{"compound": "Sn (100)–GeS monolayer interface", "method": "ML-r2SCAN+rVV10", "unrelaxed interfacial cleavage energy [J m-2]": 0.47}
{"compound": "Rh (111)–ZrSe3 monolayer interface", "method": "ML-r2SCAN+rVV10", "unrelaxed interfacial cleavage energy [J m-2]": 2.16}
{"compound": "Ni (111)–Bi2Te3 monolayer interface", "method": "ML-r2SCAN+rVV10", "unrelaxed interfacial cleavage energy [J m-2]": 1.48}
{"compound": "TaSe2–ZrSe2 monolayer interface", "method": "ML-r2SCAN+rVV10", "unrelaxed interfacial cleavage energy [J m-2]": 0.26}
{"compound": "monolayer ZrSe2 on Ag(110)", "method": "ML-r2SCAN+rVV10", "unrelaxed interfacial cleavage energy [J m-2]": 0.89}
{"compound": "W (111)–InSe monolayer interface", "method": "ML-r2SCAN+rVV10", "unrelaxed interfacial cleavage energy [J m-2]": 4.38}
{"compound": "monolayer ZrSe2 on Ni(100)", "method": "ML-r2SCAN+rVV10", "unrelaxed interfacial cleavage energy [J m-2]": 1.55}
{"compound": "Ca2N–MoSi2N4 monolayer interface", "method": "ML-r2SCAN+rVV10", "unrelaxed interfacial cleavage energy [J m-2]": 0.88}
{"compound": "monolayer MoSSe (S side down) on Ru(11-20)", "method": "ML-r2SCAN+rVV10", "unrelaxed interfacial cleavage energy [J m-2]": 2.34}
{"compound": "PdTe2–PtSe2 monolayer interface", "method": "ML-r2SCAN+rVV10", "unrelaxed interfacial cleavage energy [J m-2]": 0.31}
{"compound": "1T-TaS2–ZrS3 monolayer interface", "method": "ML-r2SCAN+rVV10", "unrelaxed interfacial cleavage energy [J m-2]": 0.28}
{"compound": "monolayer WS2 on Ni(111)", "method": "ML-r2SCAN+rVV10", "unrelaxed interfacial cleavage energy [J m-2]": 1.23}
{"compound": "Cr (110)–WS2 monolayer interface", "method": "ML-r2SCAN+rVV10", "unrelaxed interfacial cleavage energy [J m-2]": 1.73}
{"compound": "monolayer PbI2 on Zn(10-10)", "method": "ML-r2SCAN+rVV10", "unrelaxed interfacial cleavage energy [J m-2]": 0.25}
{"compound": "In (101)–HfSe2 monolayer interface", "method": "ML-r2SCAN+rVV10", "unrelaxed interfacial cleavage energy [J m-2]": 0.48}
{"compound": "Sn (101)–Bi2Te3 monolayer interface", "method": "ML-r2SCAN+rVV10", "unrelaxed interfacial cleavage energy [J m-2]": 0.41}